# Machine-learning estimates for known or invented materials (not first-principles results)

PtAuNi6 [Pmmm]
functional: ML-r2SCAN+rVV10
cohesive energy with spin-orbit coupling: 4.67 eV/atom